amorphous Ga83La17 oxide by ML-r2SCAN+rVV10 (remark: a learned potential made the glass) -> formation energy E$_f$ -2.33 eV/atom
non-crystalline Fe$_{62}$Ni$_{21}$Nb$_{17}$ by ML-r²SCAN (remark: a learned potential made the glass) -> formation energy E$_f$ 0.09 eV/atom